Surrogate-model predictions

Within ML-r²SCAN+rVV10, a cubic BaSnO$_{3}$(100)/PbFCl-type NdSF(001) stack is found to have a work of separation of 1.08 J/m2. Fm-3m LaH2(110) on C2/m Sb2AsS2(20-1) was studied in ML-r²SCAN+rVV10 (remark: this method failed a lab check: work of separation), where its work of separation equals 1.48 J/m2. I41/a SrMoO4(112) on P21/m Zn3Mo2O9(001) was studied in ML-r²SCAN+rVV10, where its work of separation equals 0.98 J/m2. Within ML-r²SCAN+rVV10, an orthorhombic Rb$_{2}$S$_{3}$(010)/defect chalcopyrite ZnAl$_{2}$Se$_{4}$(100) stack is found to have a work of separation of 0.29 J/m2. Within ML-r²SCAN+rVV10, Sr(001) deposited on LiGaO$_{2}$(010) (β-NaFeO2 type) (remark: this method failed a lab check: a work of adhesion's change between two substrates) is found to have a work of separation of 1.59 J/m2. Within ML-r²SCAN+rVV10, Pm-3m ThTe(110) on Cmcm NiB(111) is found to have a work of separation of 2.46 J/m2. a cubic LaRh$_{2}$(111)/rhombohedral LaAlO$_{3}$(0001) stack was studied in ML-r²SCAN+rVV10 (remark: this method failed a lab check: work of separation), where its work of separation equals 1.77 J/m2. Within ML-r²SCAN+rVV10, a hexagonal LaGa$_{2}$(0001)/C49 ZrSi$_{2}$(021) stack is found to have a work of separation of 2.52 J/m2. a rhombohedral CaCN$_{2}$(01$\bar{1}$2)/tetragonal Zr$_{3}$GeO$_{8}$(001) stack was studied in ML-r²SCAN+rVV10, where its work of separation equals 1.08 J/m2. Within ML-r²SCAN+rVV10, a hexagonal MgB$_{2}$(10$\bar{1}$0)/α-V$_{3}$S(101) stack is found to have a work of separation of 4.64 J/m2. an α-Co$_{2}$Si(100)/rhombohedral CdCN$_{2}$(01$\bar{1}$2) stack was studied in ML-r²SCAN+rVV10 (remark: this method failed a lab check: work of separation), where its work of separation equals 1.92 J/m2. Within ML-r²SCAN+rVV10, a hexagonal GaN(10$\bar{1}$0)/tetragonal KAlF$_{4}$(001) stack is found to have a work of separation of 0.3 J/m2.